Surrogate-model predictions

| Crystal | Space group | Case | Functional | Remark | Result |
|---|---|---|---|---|---|
| hexagonal lanthanum oxide | P-3m1 | La-site Mn next to La-site Ti (Mn_La–Ti_La) | estimated HSE06 | - | association energy (energy cost of separating the pair) for (Mn_La–Ti_La)^2- from Mn_La^2- + Ti_La^0 0.36 eV |
| zinc-blende GaP | F-43m | In on Ga's site next to interstitial F | ML-HSE06 | shallow levels aren't counted | (+/-) CTL above the VBM 0.34 eV |